Surrogate-model predictions

According to ML-estimated r2SCAN+rVV10, the PdCoO₂(0001) [R-3m]/Tm(0001) [P6₃/mmc] interface has a separation work of 6.53 J/m². According to ML-estimated r2SCAN+rVV10, the PdGa(100) [P2₁3]/Nb₃Al₂C(100) [P4₁32] interface has a separation work of 3.23 J/m².